Estimated by a model fitted to DFT

compound & method & remark & result \\
\hline
P-6m2 MoP(10-10) on Pm-3m RbCaF3(110) & ML-r2SCAN+rVV10 & this method failed a lab check: work of separation & work of interfacial separation 0.52 J/m2 \\
Pnma LaInO3(100) on Fm-3m Rb2Se(110) & ML-r2SCAN+rVV10 & - & work of interfacial separation 0.91 J/m2 \\
MgSiAs$_2$(100) on an InP(110) substrate & ML-r2SCAN+rVV10 & - & work of interfacial separation 1.02 J/m2 \\
IrGe(011) on a SrCuAs(11$\bar{2}$0) substrate & ML-r2SCAN+rVV10 & this method failed a lab check: work of separation & work of interfacial separation 1.65 J/m2 \\
Sb(0001) on a Co$_2$MnSn(111) substrate & ML-r2SCAN+rVV10 & - & work of interfacial separation 2.25 J/m2 \\
C2/m Nb6C5(021) on Fm-3m Yb(100) & ML-r2SCAN+rVV10 & - & work of interfacial separation 2.26 J/m2 \\
Ni$_2$Si(100) on a RbAlF$_4$(001) substrate & ML-r2SCAN+rVV10 & this method failed a lab check: work of separation & work of interfacial separation 0.26 J/m2 \\
Pd(111) on a V(111) substrate & ML-r2SCAN+rVV10 & - & work of interfacial separation 5.15 J/m2 \\
Fm-3m LaMg3(100) on Cmc21 Ca3Ti2O7(100) & ML-r2SCAN+rVV10 & this method failed a lab check: work of separation & work of interfacial separation 1.53 J/m2 \\
Ima2 Sr2In2O5(100) on Pnma LaAsTe(101) & ML-r2SCAN+rVV10 & - & work of interfacial separation 1.38 J/m2 \\
Fm-3m LaS(100) on R-3m Bi(01-12) & ML-r2SCAN+rVV10 & - & work of interfacial separation 1.18 J/m2 \\
FeNi(100) on a CsCuO(010) substrate & ML-r2SCAN+rVV10 & this method failed a lab check: work of separation & work of interfacial separation 0.49 J/m2 \\
Sc$_2$Se$_3$(001) on a KMgH$_3$(110) substrate & ML-r2SCAN+rVV10 & - & work of interfacial separation 0.92 J/m2 \\
La$_2$Si$_2$O$_7$(011) on an InGaP$_2$(112) [zincblende (110)] substrate & ML-r2SCAN+rVV10 & - & work of interfacial separation 0.78 J/m2 \\
TiTc(110) on a LuRh$_2$(100) substrate & ML-r2SCAN+rVV10 & - & work of interfacial separation 4.13 J/m2 \\
Pm-3m PrCd(100) on Pbcn Rh2O3(100) & ML-r2SCAN+rVV10 & this method failed a lab check: work of separation & work of interfacial separation 4.61 J/m2 \\
ScPd$_3$(100) on an Yb(110) substrate & ML-r2SCAN+rVV10 & - & work of interfacial separation 2.74 J/m2 \\
LaRh$_2$(111) on a Zr$_3$O(0001) substrate & ML-r2SCAN+rVV10 & - & work of interfacial separation 3.17 J/m2 \\
SrNbO$_3$(101) on a cubic C(100) substrate & ML-r2SCAN+rVV10 & this method failed a lab check: work of separation & work of interfacial separation 3.8 J/m2 \\
P63/mmc PtSn(10-11) on P63/mmc RhTe(10-11) & ML-r2SCAN+rVV10 & - & work of interfacial separation 2.71 J/m2 \\
Rb₂PtCl₆(111) on AlN(0001)B & ML-r2SCAN+rVV10 & - & work of interfacial separation 0.88 J/m2 \\
Fd-3m YNi2(111) on P-3m1 CaI2(0001) & ML-r2SCAN+rVV10 & this method failed a lab check: work of separation & work of interfacial separation 0.48 J/m2 \\
Cs(100) on an YH$_2$(111) substrate & ML-r2SCAN+rVV10 & - & work of interfacial separation 0.31 J/m2 \\
Ta$_2$Ni(110) on a Ca$_3$BN$_3$(110) substrate & ML-r2SCAN+rVV10 & this method failed a lab check: work of separation & work of interfacial separation 3.17 J/m2 \\
Y(0001) on WO2(100) (tugarinovite structure) & ML-r2SCAN+rVV10 & this method has passed no lab check, and failed one on pairs that react & work of separation (WoS) 2.82 J/m2 \\
I4122 CdAs2(100) on Fm-3m PbF2(111) & ML-r2SCAN+rVV10 & - & work of interfacial separation 0.41 J/m2 \\
V$_2$O$_5$(001) on a SrS(100) substrate & ML-r2SCAN+rVV10 & - & work of interfacial separation 0.51 J/m2 \\
Be(0001) deposited on TiO$_2$(100) (rutile structure) & ML-r2SCAN+rVV10 & this method failed a lab check: a work of adhesion's change between two substrates & work of separation (WoS) 1.37 J/m2 \\
Fm-3m Li2S(110) on Cmcm AgCuS(010) & ML-r2SCAN+rVV10 & - & work of interfacial separation 0.37 J/m2 \\
TiW(100) [bcc (100)] on an IrO$_2$(101) substrate & ML-r2SCAN+rVV10 & - & work of interfacial separation 5.33 J/m2 \\
AlInAs$_2$(100) [zincblende (110)] on a Li$_3$NbO$_4$(110) substrate & ML-r2SCAN+rVV10 & - & work of interfacial separation 0.86 J/m2 \\
LuRh$_2$(100) on an IrO$_2$(100) substrate & ML-r2SCAN+rVV10 & - & work of interfacial separation 4.77 J/m2 \\